ScPtGe (P-62m); ML-r2SCAN (remark: without LO-TO splitting); highest optical phonon frequency at Γ 265 cm⁻¹
Zn$_{3}$Cl$_{7}$ (C2/m, No. 12); ML-r2SCAN (remark: without LO-TO splitting); highest optical phonon frequency at Γ 350 cm⁻¹